# Surrogate-model predictions for known or invented materials

GaSb(001)/Ti2Ga interface | ML-r²SCAN with HSE06 band edges (remark: this method failed a lab check) | electron barrier 0.44 eV
GeIr4Sb7 in R3, (11-20) surface | ML-DFT (r2SCAN) | surface energy 1.12 J/m2
amorphous As50S38Te12 | an ML model of a learned potential | density 3.78 g/cm³
triclinic Si9H10ClNO3S in P-1 | ML-r²SCAN+rVV10 | mean electron mass 2.72 m_e
monoclinic CaGe2VO6 in P2_1/c | ML-r²SCAN+U | predicted band gap 0.79 eV
trigonal Ge2Sb2Te5(0001)/cubic C(100) interface | ML-r²SCAN+rVV10 (remark: this method failed a lab check) | work of separation 1.21 J/m²
orthorhombic potassium triiodide in Pnma | ML-r²SCAN+rVV10 (remark: without LO-TO splitting) | top optical phonon 157 cm-1
FeCoSb2 in P1 | ML-DFT (PBEsol) | phonon-limited resistivity at 300 K 68 μΩ cm
amorphous As26Si11Ga9Se30Te24 | ML-hybrid DFT (HSE06) (remark: a learned potential made the glass) | predicted gap without tail states 1.84 eV
tetragonal CsNaLaNbO5(001) slab in P4/nmm | ML-DFT (r2SCAN) | ionization energy 3.73 eV
rhombohedral SrNiF6 in R-3m, La substitutional on Sr | ML-hybrid DFT (HSE06) (remark: further charges may be stable) | transition level above valence band (+1/0) 2.28 eV
CaSnO3/NaTaO3 interface (substrate: SrTiO3(001)) | an ML model of a dielectric-dependent hybrid+SOC (remark: this method failed a lab check) | electron barrier from the first layer into the second -0.36 eV
tetragonal CuPd2Al(110) slab in I4/mmm | ML-r²SCAN+rVV10 | surface energy 2.08 J/m2
monoclinic tin(II) sulfate in P2_1/c | ML-hybrid DFT (HSE06) | electronic permittivity 3.28
CaWO4 in I41/a, Eu on Ca's site | ML-r²SCAN with HSE06 band edges (remark: further charges may be stable) | transition level above valence band (+1/0) 3.01 eV
a-Al2O3/BaMo interface | ML-DFT (r2SCAN) (remark: a learned potential made the glass) | unrelaxed work of separation 2.13 J/m²
orthorhombic calcium diazide in Fddd, migration of the Ca vacancy, ion charge: 2, path: the easiest | ML-HSE06 on a learned potential's paths | migration barrier 1.93 eV
amorphous As25Ge29S46 | ML-DFT (r2SCAN) (remark: a learned potential made the glass) | static dielectric constant 10.8
AlAs(001)/VPd2 interface | ML-DFT (r2SCAN) | interface energy 0.35 J/m²
orthorhombic Ba29MoO32(100) slab in Cmmm, from the bulk band edges | ML-r²SCAN+U | ionization energy 3.08 eV
amorphous 38.7SnO2–31.2PbO–22.6ZnO–7.5B2O3 (mol%) | ML-r²SCAN+rVV10 (remark: a learned potential made the glass) | Young's modulus 61 GPa
monoclinic KTi2Te4(101) slab in C2/m | ML-DFT (r2SCAN) | adsorption energy of N by r2SCAN 0.34 eV
trigonal Hg2TeCl6 in P-31m | ML-DD-r²SCANH with spin-orbit coupling | predicted band gap 3.06 eV
BaNiAgP in P4/nmm, Ni and Ba on each other's sites, charge: 0 | ML-DFT (r2SCAN) | energy to exchange two nearby atoms 4.61 eV